Output of a DFT surrogate for known or invented materials:

Germanium dissolved at low concentration in bcc palladium was studied in ML-DFT (r2SCAN), where its solution energy relative to the elemental solute equals -1.5 eV.
Within ML-hybrid DFT (HSE06), triclinic BaCa₂Y₆Ta₂O₁₇ [No. 2] is found to have a clamped-ion dielectric permittivity ε(∞) of 3.8.
rhombohedral Y₂PdTe [No. 160] was studied in ML-r²SCAN+rVV10, from the Fermi surface, where its directionally averaged Drude plasma energy equals 2.2 eV.
La3NTe3 [P21/c] was studied in ML-r²SCAN+rVV10, where its formation enthalpy equals -1.9 eV per atom.
Within ML-r²SCAN+rVV10 with HSE06 band edges, a BaZrO₃(110)/YCuS₂(100) junction is found to have a hole barrier from BaZrO₃ into YCuS₂ of -2.5 eV.
a hexagonal Cu₂Cr₇VS₁₆(10-10) slab [No. 187] was studied in ML-DFT (r2SCAN), where its surface energy per unit area equals 0.6 J/m^2.
triclinic FrLa(TeO₃)Cl₂ [No. 2] was studied in ML-DFT (r2SCAN) (remark: without LO-TO splitting), where its ω_max(Γ) equals 763 cm-1.
orthorhombic Fe₅Ru₃ [No. 65] was studied in ML-DFT (r2SCAN), where its estimated energy gap equals 0.0 eV.
trigonal FeLa₂O₆ [No. 162] was studied in ML-r²SCAN+rVV10, where its estimated energy gap equals 0.0 eV.
a triclinic Fe(NO₃)₃·5H₂O(001) slab [No. 2] was studied in ML-RPBE, where its RPBE adsorption energy of F equals 1.4 eV.
Within ML-DFT (r2SCAN), orthorhombic Y₄In₆AgTe [No. 38] is found to have an orientation-averaged linear expansion coefficient α(300 K) of 15 ×10⁻⁶ K⁻¹.